Neural-network predictions for materials that may not exist (not first-principles results)

Formula	Method	Remark	Electron barrier from the first layer into the second [eV]
Al0.875Ga0.125As/ZnS0.125Se0.875 on In0.5625Al0.4375P(001)	ML-HSE06 + spin-orbit coupling	this method failed a lab check	-0.20
In0.5625Al0.1875Ga0.25As0.625P0.375/In0.3125Al0.6875As0.375Sb0.625 on GaAs(001)	ML-HSE06 + spin-orbit coupling	this method failed a lab check	0.17
In0.125Al0.375Ga0.5P/AlP on Hg0.1875Zn0.8125S(001)	ML-HSE06 + spin-orbit coupling	this method failed a lab check	-0.38
InxAl1−xP (x = 0.5625)/In0.3125Al0.5625Ga0.125P, (110) orientation, at the in-plane lattice constant of GaAs	ML-HSE06 + spin-orbit coupling	this method failed a lab check	-0.01
Al0.875Ga0.125As0.875P0.125/AlxGa1−xAs (x = 0.0625), (110) orientation, at the in-plane lattice constant of Ge	ML-HSE06 + spin-orbit coupling	this method failed a lab check	-0.08
Si1−xGex (x = 0.9375)/Si1−xGex (x = 0.03125), (001) orientation, at the in-plane lattice constant of Si0.375Ge0.625	ML-HSE06 + spin-orbit coupling	this method failed a lab check	-0.69
In0.625Ga0.375As0.8125P0.1875/GaSb, (001) orientation, at the in-plane lattice constant of InP	ML-HSE06 + spin-orbit coupling	this method failed a lab check	0.84
InP/ZnS1−xTex (x = 0.5625), (110) orientation, at the in-plane lattice constant of InP	ML-HSE06 + spin-orbit coupling	this method failed a lab check	0.51
In0.625Ga0.375As0.25P0.75/InAs1−xPx (x = 0.625), (001) orientation, at the in-plane lattice constant of InP	ML-HSE06 + spin-orbit coupling	this method failed a lab check	-0.16
InP/AlP0.25Sb0.75 on GaSb(001)	ML-HSE06 + spin-orbit coupling	this method failed a lab check	0.62
In0.1875Al0.8125As0.9375P0.0625/Al0.75Ga0.25As0.625P0.375, (001) orientation, at the in-plane lattice constant of GaAs	ML-HSE06 + spin-orbit coupling	this method failed a lab check	-0.09
GaAs/In0.125Ga0.875P0.875Sb0.125, (001) orientation, at the in-plane lattice constant of GaAs0.625P0.375	ML-HSE06 + spin-orbit coupling	this method failed a lab check	0.22
ZnxMg1−xTe (x = 0.8125)/In0.5625Ga0.4375P0.5Sb0.5, (110) orientation, at the in-plane lattice constant of InAs	ML-HSE06 + spin-orbit coupling	this method failed a lab check	-1.08
AlSb/Zn0.625Mg0.375Se0.25Te0.75 on GaSb(001)	ML-HSE06 + spin-orbit coupling	this method failed a lab check	-0.19
InAs1−xSbx (x = 0.5)/GaAs1−xSbx (x = 0.875), (110) orientation, at the in-plane lattice constant of GaSb	ML-HSE06 + spin-orbit coupling	this method failed a lab check	0.32
InAs/ZnSe, (001) orientation, at the in-plane lattice constant of GaSb	ML-HSE06 + spin-orbit coupling	this method failed a lab check	0.69